At the ML-DFT (r2SCAN) level, a-Al2O3 with an iron monoaluminide overlayer, with 2 interfacial O atoms per nm² (remark: a learned potential made the glass) shows an unrelaxed work of separation of 2.15 J m-2.

At the ML-DFT (r2SCAN) level, a-ZrO2 with an IrRh overlayer (remark: a learned potential made the glass) shows an unrelaxed work of separation of 1.81 J m-2.

According to ML-DFT (r2SCAN), a-ZrO2 with a crystalline W3Ir overlayer (remark: a learned potential made the glass) has an unrelaxed work of separation of 3.26 J m-2.

According to ML-DFT (r2SCAN), a-SiO2 with a Hf3Co overlayer (remark: a learned potential made the glass) has an unrelaxed work of separation of 2.98 J m-2.

According to ML-DFT (r2SCAN), a-SiO2 with a MnTa overlayer (remark: a learned potential made the glass) has an unrelaxed work of separation of 2.19 J m-2.

According to ML-DFT (r2SCAN), a-Al2O3 with a Zr3Os overlayer (remark: a learned potential made the glass) has an unrelaxed work of separation of 3.34 J m-2.

According to ML-DFT (r2SCAN), a-ZrO2 with a LaSr overlayer (remark: a learned potential made the glass) has an unrelaxed work of separation of 3.36 J m-2.

According to ML-DFT (r2SCAN), IrTa on amorphous HfO2 with 4.5 O/nm² between them (remark: a learned potential made the glass) has an unrelaxed work of separation of 3.74 J m-2.

According to ML-DFT (r2SCAN), a-HfO2 with a crystalline Hf3WC4 overlayer (remark: a learned potential made the glass) has an unrelaxed work of separation of 2.05 J m-2.

At the ML-DFT (r2SCAN) level, a-ZrO2 with a crystalline Au3Sn overlayer, with 7 interfacial O atoms per nm² (remark: a learned potential made the glass) shows an unrelaxed work of separation of 2.80 J m-2.

According to ML-DFT (r2SCAN), MoRu on amorphous Al2O3 with 4.5 O/nm² between them (remark: a learned potential made the glass) has an unrelaxed work of separation of 2.15 J m-2.

According to ML-DFT (r2SCAN), a-ZrO2 with a crystalline NbZr overlayer (remark: a learned potential made the glass) has an unrelaxed work of separation of 3.96 J m-2.

At the ML-DFT (r2SCAN) level, a-ZrO2 with a TiTl overlayer (remark: a learned potential made the glass) shows an unrelaxed work of separation of 1.70 J m-2.

According to ML-DFT (r2SCAN), a-Al2O3 with a crystalline Nb3ZrC4 overlayer, with 7 interfacial O atoms per nm² (remark: a learned potential made the glass) has an unrelaxed work of separation of 1.80 J m-2.

At the ML-DFT (r2SCAN) level, a-Al2O3 with a La3Sb overlayer (remark: a learned potential made the glass) shows an unrelaxed work of separation of 2.71 J m-2.

At the ML-DFT (r2SCAN) level, RuNb on amorphous HfO2 (remark: a learned potential made the glass) shows an unrelaxed work of separation of 2.86 J m-2.

According to ML-DFT (r2SCAN), a-ZrO2 with a crystalline RuAlN2 overlayer (remark: a learned potential made the glass) has an unrelaxed work of separation of 2.67 J m-2.

At the ML-DFT (r2SCAN) level, a-Al2O3 with a Ru3Ir overlayer, with 2 interfacial O atoms per nm² (remark: a learned potential made the glass) shows an unrelaxed work of separation of 1.61 J m-2.

At the ML-DFT (r2SCAN) level, a-ZrO2 with a ZnZr overlayer (remark: a learned potential made the glass) shows an unrelaxed work of separation of 3.14 J m-2.

At the ML-DFT (r2SCAN) level, a-ZrO2 with a CaAl overlayer (remark: a learned potential made the glass) shows an unrelaxed work of separation of 2.85 J m-2.

At the ML-DFT (r2SCAN) level, a-ZrO2 with a Cu3Ir overlayer (remark: a learned potential made the glass) shows an unrelaxed work of separation of 1.45 J m-2.

According to ML-DFT (r2SCAN), crystalline Pd3Mg on amorphous Al2O3 with 4.5 O/nm² between them (remark: a learned potential made the glass) has an unrelaxed work of separation of 2.82 J m-2.

According to ML-DFT (r2SCAN), a-Al2O3 with an InNb overlayer (remark: a learned potential made the glass) has an unrelaxed work of separation of 0.52 J m-2.

At the ML-DFT (r2SCAN) level, Ir3Zr on amorphous ZrO2 with 4.5 O/nm² between them (remark: a learned potential made the glass) shows an unrelaxed work of separation of 3.89 J m-2.

At the ML-DFT (r2SCAN) level, a-HfO2 with a crystalline In3HfN4 overlayer (remark: a learned potential made the glass) shows an unrelaxed work of separation of 1.69 J m-2.

At the ML-DFT (r2SCAN) level, Be3Re on amorphous SiO2 (remark: a learned potential made the glass) shows an unrelaxed work of separation of 2.26 J m-2.

According to ML-DFT (r2SCAN), a-HfO2 with an Al3Y overlayer (remark: a learned potential made the glass) has an unrelaxed work of separation of 2.20 J m-2.

According to ML-DFT (r2SCAN), a-ZrO2 with a TiSr overlayer (remark: a learned potential made the glass) has an unrelaxed work of separation of 3.34 J m-2.

According to ML-DFT (r2SCAN), a-HfO2 with a crystalline Lu3Hf overlayer (remark: a learned potential made the glass) has an unrelaxed work of separation of 4.51 J m-2.

At the ML-DFT (r2SCAN) level, largely disordered Tl on amorphous HfO2 with 2 O/nm² between them (remark: a learned potential made the glass) shows an unrelaxed work of separation of 1.64 J m-2.

At the ML-DFT (r2SCAN) level, a-Al2O3 with an AlY overlayer, with 2 interfacial O atoms per nm² (remark: a learned potential made the glass) shows an unrelaxed work of separation of 2.78 J m-2.

At the ML-DFT (r2SCAN) level, a-Al2O3 with a largely disordered BaMo overlayer, with 2 interfacial O atoms per nm² (remark: a learned potential made the glass) shows an unrelaxed work of separation of 2.56 J m-2.